Estimated by a model fitted to DFT

## wurtzite AlN, substitutional K on the Al site adjacent to substitutional Lu on the Al site
ML-predicted HSE06 results
remark: shallow levels aren't counted
transition level above valence band (+2/+1): 0.29 eV

## zinc-blende GaAs, Ta substituting for Ga beside Si substituting for Ga
ML-estimated HSE06 results
remark: shallow levels aren't counted
transition level above valence band (+3/+2): 0.31 eV